Machine-learning estimates, not calculations

According to ML-estimated r2SCAN+rVV10, a NaTl-type LiGa(111)/hexagonal LaGa$_{2}$(0001) stack has a work of interfacial separation of 1.99 J/m².
According to ML-estimated r2SCAN+rVV10, a cubic TiRu(111)/rhombohedral KLaO$_{2}$(10$\bar{1}$4) stack (remark: this method failed a lab check: work of separation) has a work of interfacial separation of 1.57 J/m².
According to ML-estimated r2SCAN+rVV10, a hexagonal CdSe(0001)A/trigonal Mg$_{4}$Ta$_{2}$O$_{9}$(0001) stack has a work of interfacial separation of 0.63 J/m².
At the ML-estimated r2SCAN+rVV10 level, an orthorhombic Cu$_{2}$GeTe$_{3}$(010)/cubic CaO(100) stack (remark: this method failed a lab check: work of separation) shows a work of interfacial separation of 0.38 J/m².
At the ML-estimated r2SCAN+rVV10 level, Pm-3m KMgF3(110) on I-42m Cu2WS4(001) shows a work of interfacial separation of 0.23 J/m².
According to ML-estimated r2SCAN+rVV10, a MAX-phase Ti$_{2}$AlN(0001)/orthorhombic MgB$_{7}$(001) stack (remark: this method failed a lab check: work of separation) has a work of interfacial separation of 4.02 J/m².
At the ML-estimated r2SCAN+rVV10 level, P3121 Te(10-10) on R-3m RbDyS2(10-14) shows a work of interfacial separation of 0.42 J/m².
According to ML-estimated r2SCAN+rVV10, an orthorhombic Y$_{3}$Ge$_{5}$(011)/orthorhombic YGe$_{3}$(010) stack has a work of interfacial separation of 2.13 J/m².
At the ML-estimated r2SCAN+rVV10 level, a Li(110) coating on ReO$_{3}$(110) (rhenium trioxide structure) (remark: this method has passed no lab check, and failed one on pairs that react) shows a work of separation (WoS) of 2.55 J/m².
At the ML-estimated r2SCAN+rVV10 level, P6322 BaAl2O4(10-10) on R-3m CdCl2(0001) shows a work of interfacial separation of 0.28 J/m².
At the ML-estimated r2SCAN+rVV10 level, a tetragonal Pb$_{2}$ZrTiO$_{6}$(110) [perovskite (100)]/grossite CaAl$_{4}$O$_{7}$(110) stack shows a work of interfacial separation of 1.93 J/m².
At the ML-estimated r2SCAN+rVV10 level, a TiAl(101) coating on MoO$_{2}$(100) (tugarinovite structure) (remark: this method has passed no lab check, and failed one on pairs that react) shows a work of separation (WoS) of 2.8 J/m².